Task: estimate the ML-r²SCAN result for the Ca-Pt-In-Ga compound CaPt2InGa [P4/nmm].
Answer: imaginary part of the interband dielectric function at 1.5 eV 21.3

Q: What does ML-r²SCAN give for Mn2V2Zn2CuSe8 [I-42m]?
A: The imaginary part of the interband dielectric function at 1.5 eV is 1.87.

Task: estimate the ML-r²SCAN result for Co3RhIrGa4Al [C2].
Answer: imaginary part of the interband dielectric function at 1.5 eV 23.4

Q: What does ML-r²SCAN give for the Nb-Ni-Sn compound Nb2Ni2Sn [P42/mnm]?
A: The imaginary part of the interband dielectric function at 1.5 eV is 34.1.

Q: What does ML-r²SCAN give for SeNiIn5 [P4/mmm]?
A: The imaginary part of the interband dielectric function at 1.5 eV is 32.5.

Task: estimate the ML-r²SCAN result for IrTa2O6 [P42/mnm].
Answer: imaginary part of the interband dielectric function at 1.5 eV 2.62

Task: estimate the ML-r²SCAN result for the Mn-Cr-Pd-Rh compound MnCr12Pd10Rh3 [Imm2].
Answer: imaginary part of the interband dielectric function at 1.5 eV 30.5

Q: What does ML-r2SCAN+U+rVV10 give for the sodium vanadium chloride NaV2Cl6 [C2/m]?
A: The imaginary part of the interband dielectric function at 1.5 eV is 0.220.

Task: estimate the ML-r²SCAN result for TiPd3La4 [C2/m].
Answer: imaginary part of the interband dielectric function at 1.5 eV 26.5

Q: What does ML-r²SCAN give for the Ca-Pt-Au compound Ca2Pt2Au [Immm]?
A: The imaginary part of the interband dielectric function at 1.5 eV is 13.7.

Task: estimate the ML-r²SCAN result for Zr16P6C3N3O2 [F-43m].
Answer: imaginary part of the interband dielectric function at 1.5 eV 24.2

Task: estimate the ML-r²SCAN result for the hafnium gallium silicide HfGa2Si6 [C2/m].
Answer: imaginary part of the interband dielectric function at 1.5 eV 19.1

Q: What does ML-r²SCAN give for the zirconium scandium titanium antimonide Zr9Sc3Ti4Sb16 [R3]?
A: The imaginary part of the interband dielectric function at 1.5 eV is 20.2.

Q: What does ML-r²SCAN give for MgGe13 [Fm-3c]?
A: The imaginary part of the interband dielectric function at 1.5 eV is 6.6.

Task: estimate the ML-r²SCAN result for the Hf-Zr-Fe-Pd compound Hf6Zr6Fe3Pd [Pmmm].
Answer: imaginary part of the interband dielectric function at 1.5 eV 29.4

Q: What does ML-r²SCAN give for the Ca-Pd compound Ca3Pd11 [Immm]?
A: The imaginary part of the interband dielectric function at 1.5 eV is 24.3.

Q: What does ML-r²SCAN give for the Hf-Mn-Al compound HfMn4Al [F-43m]?
A: The imaginary part of the interband dielectric function at 1.5 eV is 40.4.

Task: estimate the ML-r²SCAN result for Ta2SbFe3 [Fm-3m].
Answer: imaginary part of the interband dielectric function at 1.5 eV 26.9

Q: What does ML-r²SCAN give for Ce2Sc6Zn11Co3Ge [P-4m2]?
A: The imaginary part of the interband dielectric function at 1.5 eV is 26.4.

Task: estimate the ML-r²SCAN result for the barium silver gold germanide BaAg2AuGe [Imm2].
Answer: imaginary part of the interband dielectric function at 1.5 eV 19.6

Q: What does ML-r²SCAN give for CaY4Se [Pmma]?
A: The imaginary part of the interband dielectric function at 1.5 eV is 17.8.

Task: estimate the ML-r²SCAN result for the Ba-Ca-Mg-In compound BaCa2Mg2In2 [R-3m].
Answer: imaginary part of the interband dielectric function at 1.5 eV 24.9

Task: estimate the ML-r²SCAN result for the La-Ca-Ag-In compound LaCa2Ag2In2 [R-3m].
Answer: imaginary part of the interband dielectric function at 1.5 eV 17.1

Q: What does ML-r²SCAN give for La5Sb4As [I4/mmm]?
A: The imaginary part of the interband dielectric function at 1.5 eV is 10.6.

Task: estimate the ML-r²SCAN result for Co4AuPdIr2 [P4/mmm].
Answer: imaginary part of the interband dielectric function at 1.5 eV 36.1

Task: estimate the ML-r²SCAN result for the scandium iron cobalt telluride Sc24FeCo7Te4 [P42/mnm].
Answer: imaginary part of the interband dielectric function at 1.5 eV 23.3

Task: estimate the ML-r²SCAN result for the bismuth strontium silicide Bi4Sr7Si6 [Im-3m].
Answer: imaginary part of the interband dielectric function at 1.5 eV 9.3

Q: What does ML-r²SCAN give for MnAu3Ga [Cmcm]?
A: The imaginary part of the interband dielectric function at 1.5 eV is 24.9.

Task: estimate the ML-r²SCAN result for the Sc-Mg-Pd compound Sc2MgPd [P4/mmm].
Answer: imaginary part of the interband dielectric function at 1.5 eV 16.7

Task: estimate the ML-r²SCAN result for Ho8CSe3S3 [R-3m].
Answer: imaginary part of the interband dielectric function at 1.5 eV 13.4

Q: What does ML-r²SCAN give for Zr4Sc4Ru4PtRh3 [F-43m]?
A: The imaginary part of the interband dielectric function at 1.5 eV is 21.4.

Task: estimate the ML-r²SCAN result for the Tl-Pd-Ga compound Tl2PdGa3 [P4/mmm].
Answer: imaginary part of the interband dielectric function at 1.5 eV 34.0